Surrogate-model predictions

When orthorhombic CoB(110) on top of tetragonal Cu$_2$CdSnS$_4$(001) is calculated with ML-r2SCAN+rVV10 (remark: this method failed a lab check: work of separation), the ideal work of separation (W$_{sep}$) is 1.46 J m-2.
We ran ML-r2SCAN+rVV10 on cubic AlP(110) on top of cubic MgSe$_2$(110) and found that its ideal work of separation (W$_{sep}$) is 1.1 J m-2.
We ran ML-r2SCAN+rVV10 on hexagonal WB$_2$(0001) on top of tetragonal CsAgO(101) (remark: this method failed a lab check: work of separation) and found that its ideal work of separation (W$_{sep}$) is 0.65 J m-2.
When P63mc Ru7B3(0001) on R-3m Bi2Te2Se(0001) is calculated with ML-r2SCAN+rVV10 (remark: this method failed a lab check: work of separation), the ideal work of separation (W$_{sep}$) is 2.37 J m-2.
We ran ML-r2SCAN+rVV10 on hexagonal ScB$_2$(0001) on top of tetragonal Fe$_2$B(101) and found that its ideal work of separation (W$_{sep}$) is 4.87 J m-2.
We ran ML-r2SCAN+rVV10 on MAX-phase Ti$_2$GaN(0001) on top of cubic Yb(100) and found that its ideal work of separation (W$_{sep}$) is 2.38 J m-2.
When D0a Cu$_3$Al(001) on top of tetragonal Tb$_2$O$_2$Te(101) is calculated with ML-r2SCAN+rVV10 (remark: this method failed a lab check: work of separation), the ideal work of separation (W$_{sep}$) is 1.24 J m-2.
When orthorhombic CoB(001) on top of cubic ZrC(100) is calculated with ML-r2SCAN+rVV10, the ideal work of separation (W$_{sep}$) is 3.15 J m-2.
We ran ML-r2SCAN+rVV10 on rhombohedral Sr$_2$NI(10-14) on top of hexagonal CdS(11-20) and found that its ideal work of separation (W$_{sep}$) is 0.61 J m-2.
When face-centered cubic Au(110) on top of orthorhombic CaTi$_2$O$_4$(001) is calculated with ML-r2SCAN+rVV10, the ideal work of separation (W$_{sep}$) is 2.01 J m-2.
When hexagonal MoC(10-10) on top of cubic LaRu$_2$(110) is calculated with ML-r2SCAN+rVV10, the ideal work of separation (W$_{sep}$) is 4.56 J m-2.
We ran ML-r2SCAN+rVV10 on R-3m Bi3Se4(0001) on P63/mmc CuS(0001) and found that its ideal work of separation (W$_{sep}$) is 0.57 J m-2.
When P6/mmm NbB2(10-11) on P63/mcm Y5Ge3(10-10) is calculated with ML-r2SCAN+rVV10, the ideal work of separation (W$_{sep}$) is 3.05 J m-2.
When C15 PrPt$_2$(111) on top of L12 PaIr$_3$(100) is calculated with ML-r2SCAN+rVV10, the ideal work of separation (W$_{sep}$) is 4.55 J m-2.
We ran ML-r2SCAN+rVV10 on tetragonal Pd$_4$S(001) on top of tetragonal AlGaAs$_2$(001) [zincblende (100)] (remark: this method failed a lab check: work of separation) and found that its ideal work of separation (W$_{sep}$) is 2.44 J m-2.
We ran ML-r2SCAN+rVV10 on R-3m Bi(0001) on R-3m KLaTe2(0001) (remark: this method failed a lab check: work of separation) and found that its ideal work of separation (W$_{sep}$) is 0.25 J m-2.